Formula, Symmetry, Functional, dip reflectance [%]
LaCoSn4Ge2, "R-3m, #166", ML-DFT-r2SCAN, 54.8